# Neural-network predictions for known or invented materials (not calculations)

When the (001) surface of PbY2O4 [Pnma] is calculated with ML-DFT (PBEsol), the ionization potential is 5.1 eV. We ran ML-r2SCAN+rVV10 on the (101) surface of Gd2CdSe4 [Pnma] and found that its ionization potential is 5.5 eV. We ran ML-r2SCAN meta-GGA on the (100) face of Zr3Sr2O8 [C2/m] and found that its ionization potential is 3.8 eV. When the (001) surface of CsKPdH2 [I4mm] is calculated with ML-r2SCAN meta-GGA, the ionization potential is 2.2 eV. We ran ML-r2SCAN meta-GGA on the (121) face of GaScZnO4 [Imma] and found that its ionization potential is 6.0 eV. When the (100) face of InSr3N3 [P21/c] is calculated with ML-r2SCAN+rVV10, the ionization potential is 2.4 eV. When the (22-43) face of CaZnC2O6 [R-3] is calculated with ML-r2SCAN meta-GGA, the ionization potential is 6.6 eV. When the (31-1) surface of YSb3Se6 [P21/c] is calculated with ML-r2SCAN meta-GGA, the ionization potential is 5.4 eV.